Within ML-RPBE, the (13-1) surface of Sc2Co2Ge (space group C2/c) is found to have an adsorption energy of C by RPBE of 1.46 eV. Within ML-r2SCAN meta-GGA, Cr3FeRh4 (space group I4/mmm) is found to have a plasma frequency of 4.14 eV. Within ML-r2SCAN meta-GGA, ZrNb2O5 (space group P63mc) is found to have an electronic permittivity of 9.0. Within ML-DD-RSH-CAM, an interstitial lithium atom in Bi₄Cu₃La₃ (space group I-43d) (remark: further charges may be stable) is found to have a transition level above valence band (+1/0) of 0.49 eV. Within ML-PBEsol + SOC, TaCuGe2 (space group P4/nmm) is found to have a phonon-limited resistivity at 300 K of 35.3 μΩ cm. The (1 0 -1) face of Al₃Ta₂Y₄C₃ (space group C2/c) was studied in ML-r2SCAN meta-GGA, where its work function equals 3.31 eV. a film of Ru (0001) on Ti-ended Ti₂AlN (0001) was studied in ML-r2SCAN+rVV10 (remark: this method failed a lab check), where its work of separation equals 6.09 J/m². Mn3InH (space group Pm-3m) was studied in ML-r2SCAN, quasi-harmonic to first order, where its mean linear thermal expansion at 300 K by r2SCAN equals 15.8 10⁻⁶/K. Within ML-r2SCAN meta-GGA, ScB₁₂/AlSb (001) is found to have an interface energy of 1.34 J/m². Within ML-r2SCAN meta-GGA, Zr2Ni3Zn (space group P4/mmm) is found to have a bulk modulus of 148 GPa. Within ML-r2SCAN+rVV10, a film of Rh (111) on MgB-ended MgB₂ (10−14) (remark: this method failed a lab check) is found to have a work of separation of 3.78 J/m². IrGe/α-Ga₂O₃ (11-20) was studied in ML-r2SCAN meta-GGA, where its interface energy equals 1.50 J/m². largely disordered Re₃Ca/a-Al₂O₃, interfacial oxygen 4.5 nm⁻² was studied in ML-r2SCAN meta-GGA (remark: a learned potential made the glass; this method failed a lab check), where its effective work function equals 3.54 eV. Within ML-HSE06 on a learned potential's paths, interstitial sulfur diffusion in BiSbS₃ (space group P2/m) (path: the easiest) is found to have a migration barrier of 0.57 eV. Within ML-r2SCAN+rVV10, amorphous Si54B20Na20Zr6 oxide (remark: a learned potential made the glass) is found to have a Young's modulus of 50.0 GPa. Within ML-HSE06 hybrid DFT, Zn2DyCu4O8 (space group P-3m1) (remark: 4f levels left out) is found to have a predicted band gap of 0.00 eV. The (0 0 1) face of VSr₃O₅ (space group P4/nmm) was studied in ML-r2SCAN meta-GGA, where its adsorption energy of H by r2SCAN equals -0.38 eV. Within ML-RPBE, the (0 1 0) face of Cu₃La₂Si (space group Fmmm) is found to have an adsorption energy of CH3 by RPBE of 0.32 eV. Within ML-r2SCAN+U, PuZr₂LaO₈ (space group Pmmm) is found to have an electron effective mass of 5.4 electron masses. Within ML-r2SCAN+U, with HSE06's ε∞, Ga₂PtCrCa₄O₁₂ (space group P-1) is found to have a static dielectric constant of 38.6. Within ML-r2SCAN with HSE06 band edges, an interstitial hydrogen atom in ZnNaP (space group P4/nmm) (growth conditions most conducive to defect formation) (remark: further charges may be stable) is found to have a formation energy with Fermi level in mid gap of 1.95 eV. Within ML-r2SCAN with HSE06 band edges, zinc-site lithium in Zn₇MgO₈ (space group P3m1) (remark: further charges may be stable) is found to have a transition level above valence band (0/-1) of 0.51 eV. a-In₀.₁₁Ge₀.₁₅Se₀.₇₄ was studied in ML-r2SCAN+rVV10 (remark: a learned potential made the glass), where its density equals 4.55 g/cm³. Within ML-r2SCAN+rVV10, a-TaSiOxNy (Ta:Si = 52:48, O:N = 92:8) (remark: a learned potential made the glass) is found to have a formation energy of -2.82 eV/atom. the Al₀.₇₅Ga₀.₂₅As₀.₉₃₇₅P₀.₀₆₂₅/AlSb₀.₉₃₇₅As₀.₀₆₂₅ heterojunction, strained to InAs (001) was studied in ML-HSE06 + SOC (remark: this method failed a lab check), where its electron barrier from the first layer into the second equals 0.63 eV. Within ML-r2SCAN+rVV10, a-Al₀.₅Sb₀.₂₈Te₀.₂₂ (remark: a learned potential made the glass) is found to have a formation energy of -0.22 eV/atom. Within ML-r2SCAN+rVV10, a-B₀.₆₆Te₀.₁₂Bi₀.₁₁Si₀.₁₁O₁.₆₁₅ (remark: a learned potential made the glass) is found to have a density of 3.53 g/cm³. P63/mmc BN(0001) on Fm-3m NaBr(100) was studied in ML-r2SCAN+rVV10 (remark: this method failed a lab check), where its work of separation equals 0.25 J/m². TiPdK₂O₄ (space group Amm2) was studied in ML-r2SCAN meta-GGA, where its hole mass equals 3.9 m_e. FeCsAs₂O₇ (space group P2₁/c) was studied in ML-r2SCAN meta-GGA, where its shear modulus equals 31.5 GPa. Hf3Sc3IrRu3Rh5 (space group I4/m) was studied in ML-r2SCAN meta-GGA, where its shear modulus equals 84 GPa. Within ML-HSE06 hybrid DFT, P on S's site in Cu2MoS4 (space group P-42m) (remark: further charges may be stable) is found to have a transition level above valence band (0/-1) of 1.14 eV.